Neural-network predictions (not simulated directly).

[ML-r2SCAN] CdS(000-1) covered by Ni3B: interface energy = 1.2 J/m²
[ML-r2SCAN] Ge(111) covered by HfB2: interface energy = 1.9 J/m²